Estimated by a model fitted to DFT

P-43m Cu3TaSe4(100) on I4/mmm Sr3Ti2O7(001) was studied in estimated r²SCAN+rVV10, where its work of separation equals 0.94 J/m².
Within estimated r²SCAN+rVV10, the hexagonal AuSn(10-11)/orthorhombic TaNi3(010) interface is found to have a work of separation of 3.57 J/m².
Within estimated r²SCAN+rVV10, Tl(0001)/β-silicon nitride-structured Si3N4(0001) (remark: this method failed its lab check) is found to have a work of separation of 0.75 J/m².
Zn(0001)/LiF(110) was studied in estimated r²SCAN+rVV10 (remark: this method failed a lab check: a work of adhesion's change between two substrates), where its work of separation equals 0.45 J/m².
the cubic TiTc(110)/cubic BaS(100) interface was studied in estimated r²SCAN+rVV10 (remark: this method failed a lab check: work of separation), where its work of separation equals 1.31 J/m².
P6/mmm ZrB2(11-20) on P63/mmc C(0001) was studied in estimated r²SCAN+rVV10, where its work of separation equals 0.75 J/m².
Within estimated r²SCAN+rVV10, the tetragonal MgH2(100)/rhombohedral KTbS2(10-14) interface is found to have a work of separation of 0.51 J/m².
Within estimated r²SCAN+rVV10, Pnma TiSi(110) on Pm-3m PdCu3(100) is found to have a work of separation of 3.1 J/m².
Within estimated r²SCAN+rVV10, the orthorhombic BiF3(100)/trigonal ZrS2(0001) interface is found to have a work of separation of 0.29 J/m².
Pnma PdSi(101) on R-3m RbSmSe2(10-11) was studied in estimated r²SCAN+rVV10 (remark: this method failed a lab check: work of separation), where its work of separation equals 0.61 J/m².
Within estimated r²SCAN+rVV10, the orthorhombic CuTe(001)/cubic PdSb2(100) interface is found to have a work of separation of 0.36 J/m².
the orthorhombic Ca2SnO4(010)/hexagonal LiNbO2(0001) interface was studied in estimated r²SCAN+rVV10, where its work of separation equals 1.6 J/m².
the cubic Bi2Ir2O7(111)/rhombohedral CsICl2(01-12) interface was studied in estimated r²SCAN+rVV10 (remark: this method failed a lab check: work of separation), where its work of separation equals 0.98 J/m².
Within estimated r²SCAN+rVV10, the rhombohedral Bi(0001)/tetragonal XeF2(101) interface (remark: this method failed a lab check: work of separation) is found to have a work of separation of 0.24 J/m².
Fm-3m LaH2(110) on Pnnm InS(010) was studied in estimated r²SCAN+rVV10 (remark: this method failed a lab check: work of separation), where its work of separation equals 2.21 J/m².
Within estimated r²SCAN+rVV10, the monoclinic Pd5B2(100)/rhombohedral Ba3P2O8(0001) interface (remark: this method failed a lab check: work of separation) is found to have a work of separation of 1.12 J/m².
Within estimated r²SCAN+rVV10, the tetragonal CaMoO4(001)/hexagonal Li3N(10-10) interface is found to have a work of separation of 0.79 J/m².
the cubic YPt3(111)/hexagonal Zr2InN(0001) interface was studied in estimated r²SCAN+rVV10, where its work of separation equals 4.33 J/m².
Within estimated r²SCAN+rVV10, the hexagonal Tc(0001)/tetragonal PtS(101) interface (remark: this method failed a lab check: work of separation) is found to have a work of separation of 2.87 J/m².
Within estimated r²SCAN+rVV10, Ni(001)/RuSi(110) (remark: this method has passed no lab check, and failed one on pairs that react) is found to have a work of separation of 4.24 J/m².
Within estimated r²SCAN+rVV10, the hexagonal CuAlO2(10-10)/TiO2(100) (P42/mnm) interface is found to have a work of separation of 1.44 J/m².
Within estimated r²SCAN+rVV10, the rhombohedral Ti8C5(01-12)/hexagonal CdS(10-10) interface (remark: this method failed a lab check: work of separation) is found to have a work of separation of 1.6 J/m².
Ni(111) on B-ended MgB2(0001) (aluminium diboride structure) was studied in estimated r²SCAN+rVV10 (remark: this method has passed no lab check, and failed one on pairs that react), where its work of separation equals 5.08 J/m².
Within estimated r²SCAN+rVV10, the cubic Cu(100)/tetragonal Hf5Te4(110) interface is found to have a work of separation of 1.8 J/m².
Within estimated r²SCAN+rVV10, the rhombohedral ZnSnF6(01-12)/hexagonal Al5C3N(0001) interface is found to have a work of separation of 0.57 J/m².
the hexagonal Zr2InN(0001)/tetragonal Nb3B2(111) interface was studied in estimated r²SCAN+rVV10, where its work of separation equals 4.39 J/m².
Within estimated r²SCAN+rVV10, the TaN(11-20) (P-62m)/orthorhombic CaAg(010) interface is found to have a work of separation of 1.9 J/m².
the hexagonal TiB2(10-11)/cubic BaSnO3(110) interface was studied in estimated r²SCAN+rVV10 (remark: this method failed a lab check: work of separation), where its work of separation equals 2.89 J/m².
Pnnm Ti2Se(100) on P6222 NbGe2(10-10) was studied in estimated r²SCAN+rVV10, where its work of separation equals 3.24 J/m².
Within estimated r²SCAN+rVV10, the cubic Fe(110)/cubic Ag(110) interface is found to have a work of separation of 2.73 J/m².
Cmcm BaPd(010) on I41/amd YSi2(001) was studied in estimated r²SCAN+rVV10, where its work of separation equals 1.37 J/m².
Pnma NdRhO3(100) on F-43m BeSe(100) was studied in estimated r²SCAN+rVV10, where its work of separation equals 2 J/m².